# Surrogate-model predictions for possibly hypothetical materials (not calculations)

With ML-r²SCAN, we obtain for Sc4CuAl3 (P4/mmm) a reflectance (450 nm) of 51.6 %.
With ML-r²SCAN, we obtain for Ba2 Ga1 P3 Rh4 (No. 115) a reflectance (450 nm) of 43.0 %.
With ML-r²SCAN, we obtain for Ti6Al2C (Fm-3m) a reflectance (450 nm) of 50.9 %.
Calculations on Ga1 Ir4 Ta5 (No. 123) with ML-r²SCAN yield a reflectance (450 nm) of 54.1 %.
Calculations on Co1 Ga2 Mg1 Ni1 (No. 119) with ML-r²SCAN yield a reflectance (450 nm) of 46.9 %.
With ML-r²SCAN, we obtain for VMn2Co5 (Immm) a reflectance (450 nm) of 58.9 %.
With ML-r²SCAN, we obtain for Al16 Au6 Ca4 Na2 Zn11 (No. 47) a reflectance (450 nm) of 60.4 %.
Calculations on Ba2 Ir1 Y3 Zn4 (No. 123) with ML-r²SCAN yield a reflectance (450 nm) of 48.1 %.
With ML-r²SCAN, we obtain for BaAg8 (I4/mmm) a reflectance (450 nm) of 65.7 %.
Calculations on BaCa5Au6 (P-1) with ML-r²SCAN yield a reflectance (450 nm) of 31.5 %.
Calculations on Rh1 S2 Se3 Y6 (No. 12) with ML-r²SCAN yield a reflectance (450 nm) of 24.9 %.
With ML-r²SCAN, we obtain for Co2 Nb8 Zn1 (No. 12) a reflectance (450 nm) of 58.9 %.
Calculations on Sr2Ni3Ge5 (Ibam) with ML-r²SCAN yield a reflectance (450 nm) of 41.3 %.
Calculations on Ag6 B4 Mg2 Ru3 Y3 (No. 123) with ML-r²SCAN yield a reflectance (450 nm) of 46.6 %.
Calculations on Sr5Mg4Ga (P4/mmm) with ML-r²SCAN yield a reflectance (450 nm) of 60.3 %.
With ML-r²SCAN, we obtain for Ga5 Ru1 Y6 (No. 189) a reflectance (450 nm) of 52.1 %.